{"formula": "TaAl₃/SiGe(001) Schottky contact", "xc": "ML-r2SCAN with HSE06 band edges", "remark": "this method failed a lab check", "n-type SBH [eV]": 0.55}
{"formula": "MoNi₄/Si(001) Schottky contact, with segregated N", "xc": "ML-r2SCAN with HSE06 band edges", "remark": "this method failed a lab check", "n-type SBH [eV]": 0.58}
{"formula": "Hf₃Rh₅/BeTe(110) Schottky contact", "xc": "ML-r2SCAN with HSE06 band edges", "remark": "this method failed a lab check", "n-type SBH [eV]": 1.67}
{"formula": "Ru/ZnO(101̄0) Schottky contact", "xc": "ML-r2SCAN with HSE06 band edges", "remark": "this method failed a lab check", "n-type SBH [eV]": 0.24}
{"formula": "RhIn/BAs(001) Schottky contact", "xc": "ML-r2SCAN with HSE06 band edges", "remark": "this method failed a lab check", "n-type SBH [eV]": 1.48}
{"formula": "NbRh/AlGaAs₂(001) Schottky contact", "xc": "ML-r2SCAN with HSE06 band edges", "remark": "this method failed a lab check", "n-type SBH [eV]": 0.86}
{"formula": "LaSn3 on 6H-SiC(000-1)", "xc": "ML-r2SCAN with HSE06 band edges", "remark": "this method failed a lab check", "n-type SBH [eV]": 2.27}
{"formula": "PdSi/AlN(0001) Schottky contact", "xc": "ML-r2SCAN with HSE06 band edges", "remark": "this method failed a lab check", "n-type SBH [eV]": 2.72}